Machine-learning estimates

Calculations on TaUI2 (I41/amd) with ML-r²SCAN+rVV10 yield a predicted band gap of 0.00 eV.